Within an ML model of the study of adsorption in HSE06 (starting from r²SCAN's structures), the (110) facet of Ga$_8$SbP$_7$ (F$\bar{4}$3m) is found to have an adsorption energy of H by HSE06 of 0.32 eV.
Within ML-r²SCAN+rVV10 with HSE06 band edges, 1L MoSi$_2$N$_4$ on a nickel ditelluride electrode (remark: this method failed a lab check) is found to have an electron barrier of 0.95 eV.
Within ML-DFT-r2SCAN, K$_2$LuSP (P4$_3$2$_1$2) is found to have an electronic permittivity of 4.27.
Within ML-r²SCAN+rVV10, the (114) facet of Be$_3$BN$_3$ (P4/mmm) is found to have an ionization energy of 4.39 eV.